Machine-learning estimates, not calculations

monoclinic HfO2, complex of K at a Hf site and O substituting for Hf / estimated HSE06 / charge-conserving binding energy for K_Hf(-3) + O_Hf(0) → K_Hf–O_Hf(-3): 1.66 eV
bulk hexagonal BN, Mn on B's site next to interstitial Co / ML-predicted HSE06 (remark: shallow levels aren't counted) / thermodynamic charge transition level (+3/+2) from the valence band: 0.08 eV
rhombohedral LaAlO3 [R-3c], single Si atom replacing Al in the first coordination shell of Sb on the Al sublattice / ML-HSE06 / binding energy for E_F pinned at the conduction band's bottom: 0.16 eV
θ-Al2O3, As_O-V_O pair carrying total charge +1 / ML-estimated HSE06 / rate-limiting migration barrier: 3.36 eV
rock-salt MgO, nearest-neighbor pair of In in place of one Mg atom and Ag replacing a Mg atom / estimated HSE06 / defect-pair binding energy for Ag_Mg(-1) + In_Mg(+1) → Ag_Mg–In_Mg(0): 0.43 eV
SiC [P63mc], mobile interstitial Cu, q = +2, 4H / ML-predicted HSE06 / energy barrier for diffusion (excluding formation): 1.8 eV
rutile SnO2 [P42/mnm], Fe on Sn's site next to a vacancy of O / surrogate HSE06 (remark: shallow levels aren't counted) / energy of the +3/+2 transition above the valence band top: 0.09 eV
monoclinic ZrO2, Na_Zr-Ti_Zr pair / ML-predicted HSE06 (remark: shallow levels aren't counted) / -1/-3 transition level relative to the CBM (downward): 3.51 eV
HfZrO4 [Pc], Cu interstitial and a single Ti atom replacing Hf side by side, an ordered alloy / ML-HSE06 / pair binding energy (Ti_Hf(-1) + Cu_i(+1) → Ti_Hf–Cu_i(0)): 0.68 eV
silicon, N on Si's site next to interstitial Mn / ML-HSE06 / pair binding energy for a Fermi level at the valence band's top: 0.99 eV
Y2O3, P_O with a neighbouring V_O in the -1 charge state, bixbyite / estimated r2SCAN / rate-limiting migration barrier: 2.9 eV
diamond (C), nearest-neighbor pair of an extra, interstitial F atom and In at a C site / ML-predicted HSE06 (remark: shallow levels aren't counted) / thermodynamic charge transition level (-1/-2) from the valence band: 3.45 eV